Estimates for ideal, clean interfaces

bcc K (110) on monoclinic ScTaO4 (110) / ML-r²SCAN+rVV10 (remark: this method failed a lab check: work of separation) / work of separation: 0.69 J/m²
orthorhombic Nb5B6 (010) on orthorhombic Co2Si (101) / ML-r²SCAN+rVV10 / work of separation: 5.17 J/m²
P4/mmm FePd(101) on I4/mmm Ca4Sb2O(001) / ML-r²SCAN+rVV10 (remark: this method failed a lab check: work of separation) / work of separation: 1.62 J/m²
CuAu (101)/calcite-structured CaCO3 (10−14) / ML-r²SCAN+rVV10 (remark: this method failed a lab check: a work of adhesion's change between two substrates) / work of separation: 0.64 J/m²
orthorhombic Ta5B6 (010) on tetragonal Mo5Si3 (100) / ML-r²SCAN+rVV10 / work of separation: 4.9 J/m²
P42/mnm RuO2(100) on P63/mmc Nb2GaC(0001) / ML-r²SCAN+rVV10 / work of separation: 4.97 J/m²
cubic BaMoO3 (100) on orthorhombic CsPbBr3 (010) / ML-r²SCAN+rVV10 (remark: this method failed a lab check: work of separation) / work of separation: 1.18 J/m²
P4/mmm FePt(101) on P42/mnm FeF2(101) / ML-r²SCAN+rVV10 (remark: this method failed a lab check: work of separation) / work of separation: 1.38 J/m²